Estimates, from a fitted model

For each compound: ML-estimated linear thermal expansion coefficient [×10⁻⁶ K⁻¹]; ML-estimated shear modulus [GPa]; ML-estimated volume per atom [Å³ per atom]; ML-estimated Debye temperature [K]
Co1 Cr1 O3 9.7, 73, 9.87, 534
Ba1 Mg1 O6 Si2 10.9, 47.0, 13.14, 475
dinickel germanide 14.7, 49.1, 11.61, 339
Na2 O3 Re1 17.3, 59, 11.29, 436
Al4 Ba1 O7 6.0, 53, 13.35, 519
Co2 Si1 Y1 10.3, 71, 15.30, 423
Ge0.67Ti3Si0.33C2 9.1, 133, 12.18, 729
Mn2Sb0.9Bi0.1 [P4/nmm] 28.5, 22.5, 18.30, 222